orthorhombic Y<sub>3</sub>GeSe<sub>2</sub> (No. 71) was studied in ML-r²SCAN, where its bulk resistivity at room temperature equals 20.3 micro-ohm cm.
The (110) face of cubic Re<sub>7</sub>Zr (No. 229) was studied in ML-RPBE, where its oxygen adsorption energy calculated with the RPBE functional equals -1.41 eV.
The point defect F<sub>i</sub> in orthorhombic PtSnSe (No. 29) (in the growth regime where the defect forms most readily) was studied in ML-r2SCAN with HSE06 band edges (remark: further charges may be stable), where its formation energy with the Fermi level at midgap equals 1.42 eV.
Within ML-r²SCAN, orthorhombic Gd<sub>2</sub>B<sub>3</sub>N<sub>2</sub> (No. 65) is found to have a plasma energy of 3.88 eV.
trigonal RbLiHfF<sub>6</sub> (No. 163) was studied in ML-HSE, where its high-frequency dielectric constant equals 1.91.
a Pm-3m Ti<sub>3</sub>AlC (100)/I-42m Cu<sub>2</sub>ZnGeSe<sub>4</sub> (103) junction was studied in ML-r2SCAN+rVV10 (remark: this method failed a lab check), where its ideal work of separation equals 2.28 J m⁻².
Within ML-r²SCAN, a GdSi contact on Ge (111) is found to have an interfacial energy γ of -0.09 J m⁻².
Within ML-r2SCAN+rVV10 with HSE06 band edges, TaSe<sub>2</sub>/ZrNCl monolayer (remark: this method failed a lab check) is found to have an n-type barrier height of 0.99 eV.
Within ML-r²SCAN, monoclinic Ca<sub>6</sub>Zn<sub>7</sub>F<sub>26</sub> (No. 12) is found to have an electron effective mass of 0.58 m_e.
amorphous SiO2/HfO2 with an oxide layer of 50% Ac and 50% Ta was studied in ML-r²SCAN (remark: a learned potential made the glass; this method failed a lab check; the HfO2 is largely crystalline), where its Vth change equals -0.376 V.
Within ML-HSE, monoclinic Ba<sub>4</sub>Au<sub>2</sub>Bi<sub>5</sub> (No. 10) is found to have a predicted VBM–CBM gap of 0.00 eV.
Within ML-r²SCAN, monoclinic PdNi<sub>5</sub>Zn<sub>6</sub> (No. 10) is found to have a predicted VBM–CBM gap of 0.00 eV.
a bilayer of AgC<sub>2</sub>S<sub>2</sub>O<sub>6</sub>Cl<sub>6</sub> was studied in ML-r2SCAN+rVV10 (remark: this method failed a lab check), where its W<sub>sep</sub> equals 0.169 J m⁻².
Within ML-r2SCAN+rVV10, amorphous tellurium indium oxynitride (In/(Te+In) = 0.24, N/(N+O) = 0.05) (remark: a learned potential made the glass) is found to have a volumetric mass density of 5.65 g/cm3.
cubic Na<sub>3</sub>AgCl<sub>4</sub> (No. 221) was studied in ML-r2SCAN+rVV10, where its valence-band hole effective mass equals 0.74 m_e.
Within ML-r2SCAN+rVV10 with HSE06 band edges, Rh (111) in contact with X2 oxyorthosilicate-type Y<sub>2</sub>SiO<sub>5</sub> (001) is found to have an n-type barrier height of 3.71 eV.